Compound  Method  Unrelaxed work of separation W_sep [J m⁻²]
Y(0001) contact to WSSe monolayer (S side down)  ML-r2SCAN+rVV10  2.24
monolayer BiOI on Zr(0001)  ML-r2SCAN+rVV10  1.17
monolayer ZrSe2 on Cu3Au(111)  ML-r2SCAN+rVV10  0.89
monolayer antimonene on Ru(10-11)  ML-r2SCAN+rVV10  2.75